LaWGe (I4/mmm) by ML-r2SCAN => plasma frequency 3.03 eV
Ta₉PoSeS₆ (C2/m) by ML-r2SCAN => plasma frequency 2.04 eV
Ti₄Ga₃Ge₃W₇N (P4/mmm) by ML-r2SCAN => plasma frequency 3.02 eV
Be₂Co₃Si₈Ni₃ (P6̄m2) by ML-r2SCAN => plasma frequency 4.33 eV
Nd₅In₃F (P6₃/mcm) by ML-r2SCAN => plasma frequency 1.69 eV
LaHfTiIr₂ (I4̄m2) by ML-r2SCAN => plasma frequency 3.29 eV
Rh₂SiTe₃ (P3̄m1) by ML-r2SCAN+rVV10 => plasma frequency 2.48 eV
Fe₂Co₃Pt₄ (C2/m) by ML-r2SCAN => plasma frequency 5.18 eV